Estimated by a model fitted to DFT

Within ML-HSE06, the complex formed by Zn incorporated on the Al sublattice and interstitial Fe in α-aluminium oxide (space group R-3c) is found to have a binding energy (positive if they attract) (Zn_Al(-1) + Fe_i(+3) → Zn_Al–Fe_i(+2)) of 1.82 eV.

Within estimated HSE06, the complex formed by a substitutional Be impurity and a substitutional C impurity in diamond cubic elemental silicon is found to have a binding energy (positive if they attract) (Fermi level at the conduction band's bottom) of 0.15 eV.